# Approximate values from a learned model (not first-principles results)

compound  space group  functional  elastic constant (C12) [GPa]
rhombohedral Ga₂AuTe  No. 166  ML-r²SCAN+rVV10  54